To the reader: each result here is what a machine-learned model estimates the named functional would give, not a calculation or measurement. Some random noise has been added.

For a system consisting of Co(0001) on molybdenum disilicide-type WSi2(001) with 8.1 Cr atoms per square nanometre where the two meet (remark: this method has passed no lab check, and failed one on pairs that react), the ML-estimated r2SCAN+rVV10 work of separation (relaxed separated slabs minus the joined interface, per unit area, with the impurity on its preferred side) is 4.6 J/m2.
For the relaxed interfacial work of separation for a film of Ni(001) on SrO-ended SrTiO3(001) (cubic perovskite structure) with 2.6 F atoms per square nanometre at the interface (remark: not checked against measurements), the ML-estimated r2SCAN value is 0.60 J/m².
If ML-estimated HSE06 is used for an adsorbed Li atom captured by an empty S lattice site in monolayer WS2, the resulting binding energy (energy released when two neutral defects form a neutral pair) is 1.6 eV.
In the ML-estimated r2SCAN description of substitutional Be on the Si site where Au3Cu meets Si(001) (remark: an idealized interface), the interface segregation energy is -2.0 eV.
For a single Na interstitial attached to a single N2V defect in silicon, we find the ML-estimated HSE06 trap binding energy (last interstitial only, all species neutral, positive if trapped) to be 3.6 eV.
The value we adopt for the ML-estimated HSE06 binding energy (separated minus paired, all defects neutral) of the nearest-neighbour pair of the F interstitial and C occupying one N site in bulk hexagonal BN is 1.6 eV.
In ML-estimated HSE06, the total association energy (energy released when the vacancy and all dopants come together, all species neutral) associated with a vacant site bordered by one Sb and one Si in substitutional positions in Ge is 1.86 eV.
Note on the interface between Bi(0001) and rhombohedral oxyfluoride-type YOF(0001) containing C impurities at 2.7e14 cm⁻² (remark: not checked against measurements): separation energy per unit area (after relaxation, impurity kept on the side that minimizes the energy) with ML-estimated r2SCAN is 0.06 J/m2.
Evaluating the segregation energy (energy change on moving the dopant from inside the semiconductor to its most stable interface site) for the C_i defect at the junction of ScSi and Si(111) (remark: an idealized interface) with ML-estimated r2SCAN gives -2.8 eV.
For the Mg_Si substitutional defect immediately neighbouring interstitial C in SiGe, ordered as zinc blende (the real alloy is random), the ML-estimated HSE06 neutral-pair binding energy (positive when the pair is more stable than its separate neutral parts) is 0.8 eV.
When the N_Si substitutional defect sitting between the Tm film and the SiGe(001) surface (remark: an idealized interface) is treated with ML-estimated r2SCAN, the interface segregation energy (referenced to the dopant inside the semiconductor, negative if the best interface site attracts it) is -3.7 eV.
Here the interstitial-to-cluster binding energy for the complex formed when the Cr_i defect joins a vacancy whose nearest neighbours include three Te in germanium (remark: all defects neutral) is given by ML-estimated HSE06 as 1.1 eV.
ML-estimated HSE06 neutral-pair binding energy (positive when the pair is more stable than its separate neutral parts) for the Cr_Si substitutional defect paired with one Pt atom in an interstitial position at nearest-neighbour distance in ZrSiO4: about 4.62 eV.
